{"formula": "C13H11N3O5", "sg": "P21", "xc": "ML-r2SCAN+rVV10", "electron band mass [m₀]": 9}
{"formula": "GeOsSe2Br12F4", "sg": "P-1", "xc": "ML-r2SCAN+rVV10", "electron band mass [m₀]": 11}
{"formula": "NiAl2Cl8 (nickel(II) tetrachloroaluminate)", "sg": "C2/c", "xc": "ML-r2SCAN+U+rVV10", "electron band mass [m₀]": 38}
{"formula": "NiMg14CdO16", "sg": "Pmmm", "xc": "ML-r2SCAN+U", "electron band mass [m₀]": 4}
{"formula": "EuLaP2O8", "sg": "P1", "xc": "ML-DFT-r2SCAN", "electron band mass [m₀]": 27}
{"formula": "Rb3Na10Li11Al2P10", "sg": "R-3m", "xc": "ML-DFT-r2SCAN", "electron band mass [m₀]": 0.4}
{"formula": "Hf2Sr3S7", "sg": "I4/mmm", "xc": "ML-r2SCAN+rVV10", "electron band mass [m₀]": 0.3}
{"formula": "Pb4O8BV", "sg": "P21/c", "xc": "ML-DFT-r2SCAN", "electron band mass [m₀]": 3}
{"formula": "InZnPSe", "sg": "R3m", "xc": "ML-DFT-r2SCAN", "electron band mass [m₀]": 0.11}
{"formula": "C11H5F4SiO", "sg": "P-1", "xc": "ML-r2SCAN+rVV10", "electron band mass [m₀]": 4}
{"formula": "Mo6O11", "sg": "P-1", "xc": "ML-r2SCAN+U", "electron band mass [m₀]": 5}
{"formula": "Ca3Ba2H10", "sg": "P32", "xc": "ML-DFT-r2SCAN", "electron band mass [m₀]": 1.1}